Learned estimates of DFT results.

Calculations on Al₂La₆SeO (space group Fm-3m, cubic) with ML-DFT (r2SCAN) yield a small-sphere absorption in water over the 400–700 nm range of 24.6 μm²/μm³.
With ML-DFT (r2SCAN), we obtain for Sn₄Cu₃PtBa₂ (space group P-4m2, tetragonal) a wavelength at the reflectance minimum of 466 nm.
Calculations on SnAg₂SrF₈ (space group P2/m, monoclinic) with ML-DFT (r2SCAN) yield an electron-polaron mass m_pol of 1.45 mₑ.
With ML-DFT (r2SCAN), we obtain for Ca₅N (space group R-3m, rhombohedral) a mean vibrational frequency of 173 cm⁻¹.